Neural-network predictions for materials that may not exist (not first-principles results).

orthorhombic Ti3ZnGe4IrPd4 in Pmma by ML-r2SCAN => absorption of a small sphere in water (700 to 1350 nm) 3.96 μm²/μm³
orthorhombic Sr3Ag4GeAs5 in Immm by ML-r2SCAN => absorption of a small sphere in water (700 to 1350 nm) 6.50 μm²/μm³
Y7Sn4 in P-6m2 by ML-r2SCAN => absorption of a small sphere in water (700 to 1350 nm) 4.77 μm²/μm³
Mg2AlAu in Fm-3m by ML-r2SCAN => absorption of a small sphere in water (700 to 1350 nm) 2.48 μm²/μm³
monoclinic La2NiCu in P2_1/m by ML-r2SCAN => absorption of a small sphere in water (700 to 1350 nm) 5.43 μm²/μm³
ZrTaPo4 in P-3m1 by ML-r2SCAN+rVV10 => absorption of a small sphere in water (700 to 1350 nm) 7.61 μm²/μm³
tetragonal Nb7Ru in I4/mmm by ML-r2SCAN => absorption of a small sphere in water (700 to 1350 nm) 3.37 μm²/μm³
tetragonal YNiIn2 in I4/mmm by ML-r2SCAN => absorption of a small sphere in water (700 to 1350 nm) 4.49 μm²/μm³